Task: estimate the ML-DFT (r2SCAN) result for Ra$_{3}$Lu$_{2}$O$_{5}$Te in No. 123.
Answer: cohesive energy with spin-orbit coupling 5.7 eV/atom

Q: What does ML-DFT (r2SCAN) give for Y$_{6}$Ba$_{2}$Te$_{3}$F in No. 12?
A: The cohesive energy with spin-orbit coupling is 4.3 eV/atom.

Task: estimate the ML-r²SCAN+rVV10 result for Ti$_{2}$CuZn$_{2}$Bi$_{3}$ in No. 194.
Answer: cohesive energy with spin-orbit coupling 2.9 eV/atom

Q: What does ML-DFT (r2SCAN) give for HNi$_{5}$Al in No. 123?
A: The cohesive energy with spin-orbit coupling is 4.3 eV/atom.

Q: What does ML-DFT (r2SCAN) give for CaMnCoF$_{8}$ in No. 4?
A: The cohesive energy with spin-orbit coupling is 4.5 eV/atom.

Task: estimate the ML-DFT (r2SCAN) result for A15 Cr$_{3}$Ir.
Answer: cohesive energy with spin-orbit coupling 4.3 eV/atom

Task: estimate the ML-DFT (r2SCAN) result for Ca$_{3}$V$_{2}$O$_{8}$ in No. 159.
Answer: cohesive energy with spin-orbit coupling 6.0 eV/atom

Task: estimate the ML-DFT (r2SCAN) result for NbCo3Pd2 in P4/mmm.
Answer: cohesive energy with spin-orbit coupling 4.8 eV/atom

Q: What does ML-DFT (r2SCAN) give for CaPdAl6 in Pm?
A: The cohesive energy with spin-orbit coupling is 3.8 eV/atom.

Task: estimate the ML-DFT (r2SCAN) result for Ba$_{2}$Pt$_{4}$ZnSn$_{3}$ in No. 115.
Answer: cohesive energy with spin-orbit coupling 4.3 eV/atom

Q: What does ML-DFT (r2SCAN) give for Cr3Si2Mo5Pd9Pt3 in C2/m?
A: The cohesive energy with spin-orbit coupling is 4.8 eV/atom.

Q: What does ML-DFT (r2SCAN) give for LiTaO$_{2}$F$_{2}$ in No. 14?
A: The cohesive energy with spin-orbit coupling is 6.0 eV/atom.

Task: estimate the ML-r²SCAN+rVV10 result for RbSrBiCl$_{6}$ in No. 163.
Answer: cohesive energy with spin-orbit coupling 3.3 eV/atom

Task: estimate the ML-DFT (r2SCAN) result for InTa(PO$_{4}$)$_{2}$(SeO$_{4}$) in No. 9.
Answer: cohesive energy with spin-orbit coupling 5.1 eV/atom

Q: What does ML-DFT (r2SCAN) give for Cs$_{2}$SeO$_{4}$ in No. 62?
A: The cohesive energy with spin-orbit coupling is 3.7 eV/atom.

Task: estimate the ML-DFT (r2SCAN) result for Hf$_{3}$TaTiAl$_{16}$Rh$_{3}$ in No. 160.
Answer: cohesive energy with spin-orbit coupling 4.9 eV/atom

Task: estimate the ML-DFT (r2SCAN) result for Ba$_{4}$YWReO$_{12}$ in No. 160.
Answer: cohesive energy with spin-orbit coupling 6.2 eV/atom

Task: estimate the ML-DFT (r2SCAN) result for Cs$_{3}$NaHf$_{2}$O$_{6}$ in No. 46.
Answer: cohesive energy with spin-orbit coupling 5.3 eV/atom

Q: What does ML-DFT (r2SCAN) give for Lu2Sc2TeSeO4 in P1?
A: The cohesive energy with spin-orbit coupling is 6.4 eV/atom.

Task: estimate the ML-DFT (r2SCAN) result for LaSF in No. 187.
Answer: cohesive energy with spin-orbit coupling 6.0 eV/atom

Q: What does ML-DFT (r2SCAN) give for Ti$_{4}$SnC$_{2}$Se in No. 187?
A: The cohesive energy with spin-orbit coupling is 5.9 eV/atom.

Task: estimate the ML-DFT (r2SCAN) result for Rh$_{2}$NiAu$_{3}$ in No. 25.
Answer: cohesive energy with spin-orbit coupling 4.2 eV/atom

Q: What does ML-r²SCAN+rVV10 give for In$_{2}$ZrF$_{6}$ in No. 12?
A: The cohesive energy with spin-orbit coupling is 4.8 eV/atom.

Task: estimate the ML-DFT (r2SCAN) result for RbMnClO$_{6}$ in No. 149.
Answer: cohesive energy with spin-orbit coupling 3.4 eV/atom

Q: What does ML-r²SCAN+rVV10 give for InGa6Sb2Cl21 in Pna21?
A: The cohesive energy with spin-orbit coupling is 3.0 eV/atom.

Q: What does ML-r²SCAN+rVV10 give for ZnBeS2 in Pmn21?
A: The cohesive energy with spin-orbit coupling is 4.0 eV/atom.

Task: estimate the ML-DFT (r2SCAN) result for Bi$_{2}$Co$_{5}$F$_{21}$ in No. 2.
Answer: cohesive energy with spin-orbit coupling 3.8 eV/atom

Task: estimate the ML-DFT (r2SCAN) result for W$_{3}$Rh in No. 223.
Answer: cohesive energy with spin-orbit coupling 6.9 eV/atom

Q: What does ML-DFT (r2SCAN) give for La$_{6}$Ge$_{2}$BiAs in No. 123?
A: The cohesive energy with spin-orbit coupling is 4.5 eV/atom.

Q: What does ML-DFT (r2SCAN) give for Tc2Ir5Pt in Amm2?
A: The cohesive energy with spin-orbit coupling is 6.3 eV/atom.

Q: What does ML-DFT (r2SCAN) give for Ca$_{3}$AgAu$_{3}$ in No. 176?
A: The cohesive energy with spin-orbit coupling is 3.5 eV/atom.

Q: What does ML-r²SCAN+rVV10 give for FeCuHSO5 in P21/m?
A: The cohesive energy with spin-orbit coupling is 4.4 eV/atom.